ML estimates for materials that may not exist (not calculations):

| Formula | Symmetry | Functional | Remark | Result |
|---|---|---|---|---|
| monoclinic (AsO2)BF4 | P21/c | ML-r2SCAN+rVV10 | - | mdh* 20.2 mₑ |
| monoclinic Ca2CsMgN4 | P2/m | ML-DFT (r2SCAN) | - | density of states at the Fermi level 0.362 per eV per atom |
| tetragonal KAmSe4 | P4/nbm | ML-r2SCAN+rVV10 | - | vm 2.13 km/s |
| tetragonal Ca2Ga2GeP | P4/nmm | ML-DFT (r2SCAN) | - | universal anisotropy factor AU 0.98 |
| triclinic Y3TaNb2Cd6O18 | P1 | ML-r2SCAN shifted to the HSE06 gap | - | linear absorption coefficient (direct transitions, 589 nm) 0.0 per μm |
| monoclinic Ag4Zn2Al3 | C2/m | ML-DFT (r2SCAN) | - | interband imaginary permittivity ε″ at 0.75 eV 56 |
| In4Se3 | P21/c | ML-r2SCAN with spin–orbit coupling | - | valence-band spin-splitting coefficient α 0.0000 eV Å |
| orthorhombic SrCaPtGe3 | Fmmm | ML-DFT (r2SCAN) | - | shear wave velocity 2.44 km/s |
| Li4Ca2ThN4 | Immm | ML-r2SCAN shifted to the HSE06 gap | - | predicted absorption onset energy minus bandgap 0.459 eV |
| SbZr4Zn5 | P4/mmm | ML-DFT (r2SCAN) | - | width of the hyperbolic region 0.000 eV |
| orthorhombic Al3Ge2P3S16 | P222 | ML-r2SCAN+rVV10 | - | minimum phonon thermal conductivity 0.525 W/(m·K) |
| monoclinic NaScPo2 | P21 | ML-hybrid DFT (HSE06) | - | predicted smallest valence-to-conduction band separation at the same k-point 1.42 eV |
| rhombohedral Ra2PbCeO6 | R-3 | ML-r2SCAN with spin–orbit coupling | - | valence-band spin-splitting coefficient α 0.0000 eV Å |
| VPt6Sb | P4/mmm | ML-DFT (r2SCAN) | probably metallic, and in good metals electrons carry most of the heat | minimum phonon thermal conductivity 0.678 W/(m·K) |
| monoclinic CsSbF4 | P21/c | ML-DFT (r2SCAN) | - | effective LO phonon energy ħω_LO 30.3 meV |
| Ba2Bi2OsIO7 | Fm-3m | ML-DFT (r2SCAN) | - | mdh* 2.67 mₑ |